Estimates, from a fitted model

# ML-estimated coefficient of thermal conductivity [W/(m K)]; ML-estimated isotropic shear modulus [GPa]; ML-estimated modulus of compression [GPa]; ML-estimated Vickers hardness H_V [gigapascals]
Eu2Mg2As3 = 2.25, 33.2, 47.9, 3.68
CdLa₂Si₂O₈ = 1.96, 51, 122, 6.8
Co₂AlSc = 51, 98, 157, 7.5
La₈Ge₃Sb₅ = 1.65, 32.5, 64, 3.46
AsSmSe3 [Pnma] = 0.78, 24.1, 51, 1.72
GdAgZnP₀.₀₂As₁.₉₈ = 1.52, 36.5, 68, 2.85
Yb2HoAs3 = 2.19, 38.6, 85, 4.07
Zr₃Cu₀.₈₂Au₀.₁₈ = 10.9, 47.3, 108, 5.2
Bi₂Rb₃I₆Cl₃ = 0.236, 6.9, 13.6, 0.52
ordered K₀.₅Li₁.₅Se = 3.33, 18.8, 29.1, 1.12
GaLaRbP₂HO₉ = 1.57, 35.7, 65, 5.3
CuBa₂O₃ = 1.99, 44.2, 95, 5.00
W₃Al₄SrO₁₆ = 2.76, 69, 131, 10.1
AlAs0.1Sb0.9 = 19.6, 31.7, 58, 4.11
VIrP = 10.2, 112, 230, 9.9
BiNiFe = 10.6, 32.8, 95, 2.89
Pd₄S₃ = 12.3, 39.3, 120, 3.15
In₅Ho₃S₁₂ = 1.43, 29.2, 73, 3.20
WBiNdO₆ = 1.50, 49.7, 111, 5.0
NiCs₂Se₂ = 0.82, 7.3, 17.6, 1.16
InGdCa₂Se₅ = 0.99, 23.5, 48.7, 2.36
MgHo₆Bi₂ = 3.06, 31.4, 55, 2.21
Sm2Hf2MnSe9 = 1.27, 24.6, 55, 2.25
CeBiSe2O = 0.82, 28.7, 71, 2.31
Li₀.₀₁₃₅Te₂InAg₀.₅Cu₀.₄₃₆₅ = 1.52, 16.3, 38.2, 1.54
Mn₆Mg₄BaO₁₇ = 3.55, 79, 153, 10.6
Ti₂Ce₂O₇ [Fd3̄m, cubic] = 2.01, 79, 175, 10.0
ScYS₃ = 1.84, 36.6, 78, 3.34
Ca1.004Mg0.7856Zn0.1964Fe0.011Mn0.003C2O6 = 4.51, 45.1, 99, 3.78
Zn₂Ge = 21.4, 36.2, 71, 3.63
MoRb₄O₅ = 0.95, 12.2, 32.0, 1.68
Yb₅Sn₂Sb₂ [Cmce, orthorhombic] = 2.08, 28.0, 50, 2.49